ML-DFT (r2SCAN) gives the Hf-Cu-Ni-Al compound HfCuNiAl₅ (I4mm) a vl of 6.21 km/s.
ML-DFT (r2SCAN) gives Hf₅SiB₅N₄ (I4/mmm) a vl of 6.76 km/s.
ML-DFT (r2SCAN) predicts that CaSrPt2Ga2 (P-3m1) has a vl of 3.47 km/s.
ML-DFT (r2SCAN) gives Y3RhSe2Ti3 (P-62m) a vl of 5.21 km/s.
ML-DFT (r2SCAN) predicts that the Zr-Mg-Ga compound Zr₄MgGa₃ (I4/mcm) has a vl of 5.33 km/s.
ML-DFT (r2SCAN) gives lithium vanadium gold oxide (Li₃V₁₁Au₃O₂₈) (C2/c) a vl of 4.74 km/s.
ML-DFT (r2SCAN) predicts that La3CeSn4Ru4 (Im-3) has a vl of 4.10 km/s.
ML-r2SCAN+U gives LiCrSe₄O₁₀ (Pnc2) a vl of 4.80 km/s.
ML-DFT (r2SCAN) predicts that titanium beryllium boride (Ti₈BeB₁₅) (Pbam) has a vl of 10.50 km/s.
ML-DFT (r2SCAN) predicts that La₂Mg₂Si₂N (C2/m) has a vl of 5.73 km/s.
ML-r2SCAN+rVV10 gives Gd3AlCrS7 (P-1) a vl of 4.69 km/s.
ML-DFT (r2SCAN) gives KBC2O6 (C2) a vl of 5.10 km/s.